Surrogate-model predictions

| compound | space group | system | theory | remark | result |
|---|---|---|---|---|---|
| 2H-molybdenum disulphide | #194 | vanadium interstitial defect paired with a tantalum-for-molybdenum substitution | ML-estimated hybrid DFT (HSE06) | - | binding energy Eb (EF at the CBM, energy released on pairing) 0.37 eV |
| monoclinic gallium(III) oxide | - | Re_Ga–Hf_Ga | ML-estimated hybrid DFT (HSE06) | - | binding energy Eb ((Hf_Ga-Re_Ga)^+2 formed from Hf_Ga^+1 + Re_Ga^+1, energy released on pairing) -0.29 eV |
| rhombohedral LAO | #167 | Li_Al–Ca_Al | ML-hybrid DFT (HSE06) | shallow levels aren't counted | (+1/+2) CTL above the VBM 0.32 eV |
| zincblende gallium phosphide | #216 | Li_i–Cr_i | ML-estimated hybrid DFT (HSE06) | shallow levels aren't counted | (+1/+2) CTL below the CBM 1.32 eV |